Estimates from a network trained on simulations:

Compound; Functional; Remark; Work of separation (WoS) [J m⁻²]
NdGa2(10-11)/thorium(IV) nitride (01-15) interface; ML-r²SCAN+rVV10; this method failed a lab check; 1.45
copper(100)/InGaSb2(001) [zincblende (100)] interface; ML-r²SCAN+rVV10; this method failed a lab check; 1.70
P4/mmm TiAl(001) on Im-3m Fe(110); ML-r²SCAN+rVV10; this method failed a lab check; 5.08
Fm-3m NaF(100) on R-3m SrSn2As2(0001); ML-r²SCAN+rVV10; this method failed a lab check; 0.23
AlInAs2(100) [zincblende (110)]/Bi2Te2Se(0001) interface; ML-r²SCAN+rVV10; this method failed a lab check; 0.25
lithium iodide (100)/calcium peroxide (001) interface; ML-r²SCAN+rVV10; this method failed a lab check; 0.35
Ti5Si4(100)/CaGa4O7(110) interface; ML-r²SCAN+rVV10; this method failed a lab check; 2.65
tetragonal lead titanate (100)/gadolinium orthogallate (100) interface; ML-r²SCAN+rVV10; this method failed a lab check; 1.99
P63/mmc NbSe2(0001) on Immm Na2PtO2(001); ML-r²SCAN+rVV10; this method failed a lab check; 0.78
lanthanum hexaboride (111)/rhombohedral germanium telluride (11-20) interface; ML-r²SCAN+rVV10; this method failed a lab check; 0.71
Sb2AsS2(20-1)/SrMg2As2(0001) interface; ML-r²SCAN+rVV10; this method failed a lab check; 0.58
TiTc(100)/aluminum(110) interface, lattice match 2; ML-r²SCAN+rVV10; this method failed a lab check; 4.94